These calculated values have been blurred a little, so none is exact

We ran approximate HSE06 hybrid DFT on a copper-on-zinc substitution complexed with an oxygen-site vacancy in ZnO and found that its (2+/+) charge transition level above the VBM is 1.02 eV. We ran approximate HSE06 hybrid DFT on Cl on O's site next to F on O's site in β-Ga2O3 (C2/m) and found that its binding energy E_b (Cl_O• + F_O• ⇌ (Cl_O–F_O)••, positive = bound) is -0.25 eV. We ran approximate HSE06 hybrid DFT on a boron-on-gallium substitution complexed with a manganese-on-gallium substitution in GaN and found that its binding energy E_b (B_Ga× + Mn_Ga× ⇌ (B_Ga–Mn_Ga)×, positive = bound) is 0.35 eV. When a nitrogen-on-oxygen substitution complexed with a tantalum-on-hafnium substitution in ZrHfO₄ (Pc) (ordered arrangement of the alloy atoms) is calculated with approximate HSE06 hybrid DFT (remark: some electrons of N_O–Ta_Hf(-4) may be the host's own; some electrons of N_O–Ta_Hf(-5) may be the host's own; N_O–Ta_Hf(-5) may not be converged), the (4-/5-) charge transition level above the VBM is 5.65 eV. When vanadium diffusing interstitially in InP (+3 charge state, unpaired electrons: 2) is calculated with approximate r2SCAN meta-GGA (remark: The program warned of excitonic_instability at the lowest form or on the highest hop, so an electronic state may not be the lowest), the E_mig for 3D diffusion is 1.13 eV. We ran approximate HSE06 hybrid DFT on a carbon-on-silicon substitution complexed with a silicon-site vacancy in zinc-blende SiGe (ordered arrangement of the alloy atoms) (remark: C_Si–v_Si(0) can rearrange into a lower defect; C_Si–v_Si can rearrange into a lower defect) and found that its acceptor ionization energy (0/-) is 0.51 eV. We ran approximate HSE06 hybrid DFT on substitutional indium complexed with interstitial nickel in Si and found that its acceptor ionization energy (0/-) is 1.09 eV. We ran approximate HSE06 hybrid DFT on a fluorine-on-oxygen substitution complexed with a nitrogen-site vacancy in sinoite (Si₂N₂O) (remark: F_O–v_N can rearrange into a lower defect; at or just beyond a band edge in HSE06) and found that its (2-/3-) charge transition level above the VBM is 6.52 eV. We ran approximate HSE06 hybrid DFT on B on C's site next to Si on C's site in C (Fd-3m) and found that its binding energy E_b (neutral pair from neutral constituents, positive = bound) is 0.03 eV. We ran approximate HSE06 hybrid DFT on a nitrogen-on-oxygen substitution complexed with a nitrogen-on-oxygen substitution in cubic Y₂O₃ (Ia3̄) and found that its binding energy E_b (N_O• + N_O•• ⇌ (N_O–N_O)•••, positive = bound) is 4.88 eV. We ran approximate HSE06 hybrid DFT on a carbon-on-silicon substitution complexed with a silicon-site vacancy in alpha-quartz SiO₂ (remark: C_Si–v_Si(-4) may not be converged; C_Si–v_Si can rearrange into a lower defect; v_Si(-4) may not be converged) and found that its binding energy E_b (C_Si× + V_Si′′′′ ⇌ (C_Si–V_Si)′′′′, positive = bound) is 1.01 eV. When Al on La's site next to interstitial O in hexagonal La2O3 (P-3m1) is calculated with approximate HSE06 hybrid DFT, the binding energy E_b (Al_La• + Oᵢ× ⇌ (Al_La–Oᵢ)•, positive = bound) is 0.56 eV. When a gallium-on-aluminum substitution complexed with a scandium-on-aluminum substitution in AlN is calculated with approximate HSE06 hybrid DFT (remark: at or just beyond a band edge in HSE06), the acceptor ionization energy (0/-) is 5.25 eV. We ran approximate HSE06 hybrid DFT on a fluorine-on-oxygen substitution complexed with an yttrium-on-tin substitution in α-SnO (remark: F_O–Y_Sn(+2) has rearranged away from the named sites; F_O–Y_Sn(0) has rearranged away from the named sites) and found that its (2+/0) charge transition level above the VBM is -0.05 eV. We ran approximate HSE06 hybrid DFT on Mg on Hf's site next to interstitial H in HfO2 (Pca21) and found that its binding energy E_b (n-type limit, E_F = E_c, positive = bound) is -0.16 eV. When vacancy-mediated ruthenium diffusion on the nickel sublattice in orthorhombic NiSi (Pnma) is calculated with approximate r2SCAN meta-GGA, the migration barrier along [1 0 0] is 3.1 eV. We ran approximate HSE06 hybrid DFT on an oxygen divacancy in anatase (TiO₂) (remark: the host may rearrange around v_O–v_O(+3); at or just beyond a band edge in HSE06) and found that its (4+/3+) charge transition level above the VBM is 3.7 eV. We ran approximate HSE06 hybrid DFT on a magnesium-on-boron substitution complexed with interstitial hydrogen in h-BN and found that its binding energy E_b (neutral pair from neutral constituents, positive = bound) is 5.16 eV. When a hafnium-on-zirconium substitution complexed with a nitrogen-on-oxygen substitution in monoclinic ZrO₂ is calculated with approximate HSE06 hybrid DFT, the (4+/2+) charge transition level above the VBM is 1.66 eV. We ran approximate HSE06 hybrid DFT on an aluminum–arsenic divacancy in AlAs and found that its (2+/+) charge transition level above the VBM is 0.24 eV. When Br migration by the interstitial mechanism in LaAlO3 (R-3c) (rhombohedral, charge -1) is calculated with approximate HSE06 hybrid DFT, the E_mig for 3D diffusion is 1.84 eV. We ran approximate HSE06 hybrid DFT on a phosphorus-on-germanium substitution complexed with a germanium-site vacancy in quartz-type GeO₂ (remark: the host may rearrange around P_Ge–v_Ge(0); P_Ge–v_Ge can rearrange into a lower defect) and found that its acceptor ionization energy (0/-) is 3.6 eV. When a chlorine-on-tellurium substitution complexed with a zinc-site vacancy in ZnTe is calculated with approximate HSE06 hybrid DFT, the binding energy E_b (neutral pair from neutral constituents, positive = bound) is 3.55 eV. We ran approximate HSE06 hybrid DFT on a niobium-on-molybdenum substitution complexed with a selenium-on-sulfur substitution in 2H-MoS₂ and found that its binding energy E_b (Nb_Mo′ + Se_S× ⇌ (Nb_Mo–Se_S)′, positive = bound) is 0.34 eV.